Predictions of a model fitted to DFT (not simulated directly)

ScC3Bi4 (space group P4/mmm) by ML-r2SCAN+rVV10 => shear modulus of elasticity 22 GPa
Ac2Te2S (space group Cmc21) by ML-r2SCAN and r2SCAN+rVV10 => static relative permittivity 15
As2BaO8Tc (space group C2/m), at 300 K by ML-r2SCAN+U => isotope-pure lattice thermal conductivity (LTC) 1.7 W m-1 K-1
amorphous SiBOxNy (Si:B = 81:19, O:N = 78:22) by ML-r2SCAN+rVV10 (remark: a learned potential made the glass) => modulus of elasticity in tension 85 GPa
Ba2CdO3 (space group P-3m1) by ML-evGW0 => predicted band gap 3.7 eV
AsCrLi4O6 (space group C2), (100) surface plane by ML-r2SCAN => valence band maximum below the vacuum level 4.0 eV
amorphous Al0.27Ge0.28Sb0.1Te0.35 by ML-HSE06 (remark: a learned potential made the glass) => predicted electronic band gap ignoring tail states 1.7 eV
AgAs3K2O12Y2 (space group I4_1/acd) by ML-r2SCAN => ε_elec from r2SCAN 3.2
β-Al0.25In0.25Ga1.5O3/β-Al1.5In0.5O3 on β-Ga2O3(−201) by an ML model of a dielectric-dependent hybrid with spin–orbit coupling (remark: this method failed a lab check) => CBO (β-Al1.5In0.5O3 − β-Al0.25In0.25Ga1.5O3) 0.9 eV
B3GeLiLuY (space group Imm2) by ML-r2SCAN => heat of formation -0.6 eV atom⁻¹
Bi2Cu2O5 (space group Ima2) by ML-r2SCAN+U => m_e* 4 m0
Ir2MoO7 (space group P-1) by ML-r2SCAN => predicted band gap 0.0 eV
BaTiO3/Sr0.5Pb0.5ZrO3 interface (substrate: SrTiO3(001)) by an ML model of a dielectric-dependent hybrid with spin–orbit coupling (remark: this method failed a lab check) => VBO (BaTiO3 − Sr0.5Pb0.5ZrO3) -0.7 eV
Nb8O51P16 (space group P2_1), temperature: 300 by ML-r2SCAN => Tr(κ_L)/3 of the isotopically pure material at 300 K (BTE, r2SCAN functional) 1.5 W m-1 K-1
film of R-3m PtCoO2(0001) on P4_12_12 SiO2(001) by ML-r2SCAN+rVV10 (remark: this method failed a lab check) => work of separation (WoS) 3.2 J m-2
Ag10Ca3O16P4Se2 (space group C2) by ML-r2SCAN => electronic contribution to the dielectric constant 4.6